These calculated values have been blurred a little, so none is exact

monoclinic HfO2, Sr substituting for Hf beside Sn on the Hf site
functional: approximate HSE06
remark: some electrons of Sn_Hf–Sr_Hf(-4) may be the host's own
binding energy with the Fermi level at the conduction band's bottom: -0.78 eV